Surrogate-model predictions

| Crystal | Method | Work of separation [J/m²] |
|---|---|---|
| Fm-3m Ar(110) on P-3m1 Ba3MgNb2O9(11-20) | estimated r2SCAN+rVV10 | 0.2 |
| I4/mmm VNi3(101) on Fm-3m Fe3Al(110) | estimated r2SCAN+rVV10 | 4.8 |